ML-DFT (r2SCAN) gives a dilute Cu solute in Au (space group Fm-3m) an impurity solution energy relative to its pure element of 0.02 eV. ML-DFT (r2SCAN) predicts that a dilute Sc solute in β-W has an impurity solution energy relative to its pure element of 0.52 eV. ML-DFT (r2SCAN) predicts that a dilute Mn solute in Zn (space group Fm-3m) has an impurity solution energy relative to its pure element of -0.03 eV. ML-DFT (r2SCAN) predicts that a dilute Co solute in Ru (space group Fm-3m) has an impurity solution energy relative to its pure element of 0.51 eV. ML-r2SCAN+rVV10 gives a dilute Sc solute in C (space group P63/mmc) an impurity solution energy relative to its pure element of 5.05 eV. ML-DFT (r2SCAN) predicts that a dilute Ti solute in Cu (space group Fm$\bar{3}$m) has an impurity solution energy relative to its pure element of 0.26 eV. ML-DFT (r2SCAN) predicts that a dilute Rh solute in omega-phase Ti has an impurity solution energy relative to its pure element of -0.98 eV. ML-DFT (r2SCAN) predicts that a dilute Ru solute in Ir (space group Fm$\bar{3}$m) has an impurity solution energy relative to its pure element of -0.16 eV. ML-DFT (r2SCAN) gives a dilute Ge solute in Mn (space group I$\bar{4}$3m) an impurity solution energy relative to its pure element of -0.69 eV.